formula; symmetry; case; functional; remark; result
Sr5As2; C2/c; -; ML-r²SCAN+rVV10; -; D(EF) with spin-orbit interaction 0.306 per eV per atom
InSbSe; Pm; N_Se defect, under the most favorable growth conditions for the defect; ML-r²SCAN+rVV10 with HSE06 band edges; further charges may be stable; formation energy in the 0 charge state with the Fermi level at the valence band maximum 2.81 eV
Y4MnIn; C2/c; -; ML-r2SCAN; -; absorptive part of the interband relative permittivity at 1 eV 32.5
Na2AlBO4; I-4; Ge_B defect, under the most favorable growth conditions for the defect; ML-r²SCAN with HSE06 band edges; further charges may be stable; formation energy in the 0 charge state with the Fermi level at the valence band maximum 2.61 eV